Neural-network predictions for materials that may not exist (not simulated directly)

ML-r²SCAN+rVV10 predicts that cubic TaN(100)/cubic ZnTe(110) (remark: this method failed a lab check) has an interface separation energy of 0.88 J/m^2.
ML-r2SCAN gives a single Nb ↔ S site swap in Nb₁₄S₅ (Pnma, No. 62) (charge: 0) a formation energy of a close antisite pair of 2.05 eV.
ML-r²SCAN+rVV10 predicts that amorphous Ga₀.₄₅In₀.₄₃Ba₀.₁₂O₁.₄₄ (remark: a learned potential made the glass) has a formation energy relative to the pure elements of -2.02 eV/atom.
ML-r2SCAN predicts that an amorphous SiO₂/HfO₂ gate stack with 75% Tc–25% Mg oxide dipole layer (remark: a learned potential made the glass; this method failed a lab check; the HfO2 is largely crystalline) has a change in threshold voltage of -0.256 V.
an ML model of a dielectric-dependent hybrid with spin–orbit coupling gives the YₓBi₁₋ₓInO₃ (x = 0.5)–KTaₓSb₁₋ₓO₃ (x = 0.75) heterointerface, strained to GdScO₃ (001) (remark: this method failed a lab check) a conduction-band offset (KTa₀.₇₅Sb₀.₂₅O₃ minus Y₀.₅Bi₀.₅InO₃) of -1.19 eV.
ML-HSE06 predicts that RuF₃S₆ (P6₃22, No. 182) has an estimated band gap of 1.88 eV.
ML-r2SCAN gives amorphous Sb31Ge11Se58 (remark: a learned potential made the glass) a static dielectric constant of 21.0.
ML-r²SCAN+rVV10 predicts that IrSbS₄ (C2/m, No. 12) (at 300 K) has a κL (isotopically pure) of 31.1 W/mK.
ML-HSE06 gives Ba2La2O5 (P-3m1) an electronic dielectric constant of 3.85.
ML-r²SCAN+rVV10 gives Tl₅CeSe₄ (P3̄1m, No. 162) an estimated band gap of 0.49 eV.
ML-r2SCAN gives Sr₂Li₂Lu₂PoSe₇S₂ (Pm, No. 6) an electron band mass of 0.30 m_e.
ML-r²SCAN+rVV10 predicts that a TiAl(101)/LaOBr(001) stack (remark: this method failed a lab check) has a work of interfacial separation per unit area of 0.35 J/m^2.
ML-r²SCAN+rVV10 predicts that Sb7Te6AsO6 (R3m) has a compression modulus of 31.9 GPa.
ML-r²SCAN+rVV10 predicts that CsHg₅Cl₁₁ (2L) (remark: this method failed a lab check) has a separation work of 0.375 J/m^2.
ML-r²SCAN+U gives a (110)-oriented K₂FeF₅ surface (Pnma, No. 62) (from the bulk band edges) an ionisation energy of 7.02 eV.
ML-r²SCAN+D3 predicts that amorphous Ge₀.₃₂As₀.₀₅Sb₀.₂₄Te₀.₃₉ (remark: a learned potential made the glass) has an estimated bandgap energy with band tails omitted of 0.95 eV.
an ML model of the study of a defect (r²SCAN, against HSE06's band edges) predicts that rhodium in an interstitial position in In₄Sn₃O₁₂ (P1̄, No. 2) (remark: further charges may be stable) has a defect formation enthalpy at mid-gap EF under the growth conditions most favourable to the defect of 0.38 eV.
ML-r²SCAN with HSE06 band edges predicts that ScPd₂Ga on an InGaAs₂(110) substrate (remark: this method failed a lab check) has a Schottky barrier Φn of -0.21 eV.
ML-r²SCAN+U gives CaFe₃O(AsO₄)₃ (P4̄2m, No. 111) (at 300 K) a κL (isotopically pure) of 2.67 W/mK.
ML-DD-RSH-CAM predicts that a carbon-for-tellurium substitution in MgTe (magnesium telluride) (P6₃/mmc, No. 194) (remark: further charges may be stable) has a charge-state transition level (0/-) referenced to the VBM of 0.54 eV.
ML-r²SCAN+rVV10 predicts that Mo₂Ru₆WSe₆S₁₂ (P1̄, No. 2) has an effective mass of a hole (m*h) of 1.76 m_e.
ML-r2SCAN gives a neutral Cu vacancy in Tm2CuO4 (Cmce) (Cu-rich) a defect formation enthalpy ΔHf of 2.16 eV.
ML-r2SCAN predicts that alpha-uranium oxide tetrafluoride has a compression modulus of 25.1 GPa.
ML-r2SCAN gives Sc₄Ti₄Ga₃Cu₄Si (F4̄3m, No. 216) an estimated band gap of 0.00 eV.